Compound & Symmetry & Functional & Result \\
\hline
Ta16Cr4NiGe3C2 & P-6m2 & ML-r2SCAN meta-GGA & ratio of bulk modulus to shear modulus 1.87 \\
Ac2PdGa10 & I4/mmm & ML-r2SCAN meta-GGA & L* value 82.3 \\
KLa3(SO4)2(OH)6 & R-3m & ML-r2SCAN meta-GGA & ρ 4.00 g/cm3 \\
Rb5Nb2S4Cl9 & Immm & ML-r2SCAN+rVV10 shifted to the HSE06 gap & η_max of an ideal 0.5 μm thick solar cell (direct transitions only) 3.0 % \\